Predictions of a model fitted to DFT for known or invented materials.

Formula & Symmetry & Method & Remark & Result \\
\hline
Na$_3$FeBr$_5$ & I4/mcm, no. 140 & ML-r2SCAN+U+rVV10 & - & electron effective mass m* 22.9 m0 \\
SrZr$_{0.5}$Sn$_{0.5}$O$_3$/Ba$_{0.5}$Pb$_{0.5}$TiO$_3$ heterojunction, pseudomorphic on LaScO$_3$(001) & - & an ML model of a dielectric-dependent hybrid with spin–orbit coupling & this method failed a lab check & VBO (SrZr$_{0.5}$Sn$_{0.5}$O$_3$ relative to Ba$_{0.5}$Pb$_{0.5}$TiO$_3$) -1.48 eV \\
Y$_{14}$H$_3$O$_{14}$F$_{11}$ & R3, no. 146 & ML-HSE06 hybrid DFT & - & optical dielectric constant 3.23 \\
YCo$_4$Al$_8$ & I4/mmm, no. 139 & ML-r2SCAN, quasi-harmonic to first order & - & α$_V$/3 at room temperature (r2SCAN) 10.5 ppm/K \\
Mg$_2$Co$_4$RuW & Pm, no. 6 & ML-DFT (PBEsol) & - & compression modulus 182 GPa \\
(111)-oriented Li$_3$MgNbO$_5$ surface & P$\bar{1}$, no. 2 & ML-r2SCAN+rVV10 & - & ionisation energy 5.79 eV \\
MnCuAu$_2$ & I$\bar{4}$m2, no. 119 & ML-r2SCAN meta-GGA & - & ω$_p$ 6.46 eV \\
Ba$_2$As$_2$O$_7$ & Cmc2$_1$, no. 36 & ML-r2SCAN meta-GGA & without LO-TO splitting & maximum zone-center phonon frequency (no LO-TO splitting) 887 1/cm \\
CoSb$_2$F$_8$ & P$\bar{1}$, no. 2 & ML-r2SCAN+U+rVV10 and HSE06 & - & static relative permittivity 10.3 \\
(01$\bar{1}$5)-oriented Hf$_4$N$_3$ surface & R$\bar{3}$m, no. 166 & ML-r2SCAN meta-GGA & - & E$_{vac}$ − E$_F$ 3.13 eV \\
melt-quenched amorphous 60.1HfO$_2$-29.4Al$_2$O$_3$-10.5La$_2$O$_3$ (mol%) & - & ML-r2SCAN+rVV10 & a learned potential made the glass & modulus of elasticity in tension 132 GPa \\
(21$\bar{3}$0)-oriented Na$_3$Sr$_6$Y$_2$Ge$_{10}$ surface & P3m1, no. 156 & ML-r2SCAN meta-GGA & - & E$_{vac}$ − E$_F$ 2.74 eV \\